At the ML-r²SCAN+rVV10 level, dititanium nitride (110) covered by CuZn(110) (remark: this method failed a lab check) shows a W_sep of 3.02 J/m².
According to ML-r²SCAN+rVV10, Bi(0001) on YAlO3(001) (orthorhombic perovskite structure) (remark: this method failed a lab check) has a W_sep of 0.40 J/m².
At the ML-r²SCAN+rVV10 level, B-terminated hafnium diboride (0001) covered by potassium(110) (remark: this method failed a lab check) shows a W_sep of 1.99 J/m².
According to ML-r²SCAN+rVV10, C-terminated ditungsten carbide (110) covered by silver(111) (remark: this method failed a lab check) has a W_sep of 1.99 J/m².
At the ML-r²SCAN+rVV10 level, magnesium fluoride (101) covered by ruthenium(0001) (remark: this method failed a lab check) shows a W_sep of 0.68 J/m².
According to ML-r²SCAN+rVV10, lanthanum phosphate (001) covered by indium(101) (remark: this method failed a lab check) has a W_sep of 0.45 J/m².
According to ML-r²SCAN+rVV10, niobium carbide (110) covered by platinum(111) (remark: this method failed a lab check) has a W_sep of 4.55 J/m².
At the ML-r²SCAN+rVV10 level, Rh(111) on Sr-ended SrSnO3(010) (orthorhombic perovskite structure) (remark: this method failed a lab check) shows a W_sep of 1.03 J/m².
According to ML-r²SCAN+rVV10, Hf(0001) on O-ended PtCoO2(01−11) (delafossite structure) (remark: this method failed a lab check) has a W_sep of 5.10 J/m².
At the ML-r²SCAN+rVV10 level, titanium carbide (110) covered by gold(111) (remark: this method failed a lab check) shows a W_sep of 2.88 J/m².
According to ML-r²SCAN+rVV10, Cu(001) on BaF2(111) (fluorite structure) (remark: this method failed a lab check) has a W_sep of 0.51 J/m².
At the ML-r²SCAN+rVV10 level, Si-terminated ruthenium monosilicide (111) covered by ruthenium aluminide (110) (remark: this method failed a lab check) shows a W_sep of 3.71 J/m².
At the ML-r²SCAN+rVV10 level, TiAl-terminated Ti3AlN(001) covered by titanium nitride (001) (remark: this method failed a lab check) shows a W_sep of 2.16 J/m².
At the ML-r²SCAN+rVV10 level, zinc tungstate (010) covered by thallium(0001) (remark: this method failed a lab check) shows a W_sep of 0.48 J/m².
According to ML-r²SCAN+rVV10, Sr-terminated strontium molybdate(IV) (001) covered by platinum(111) (remark: this method failed a lab check) has a W_sep of 1.87 J/m².
According to ML-r²SCAN+rVV10, tantalum pentoxide (111) covered by ruthenium aluminide (110) (remark: this method failed a lab check) has a W_sep of 1.34 J/m².